Machine-learning estimates, not calculations

Compound, Method, Separation work [J/m²]
Pnma BaSi2O5(100) on Pnma GeSe(100), estimated r2SCAN+rVV10, 0.4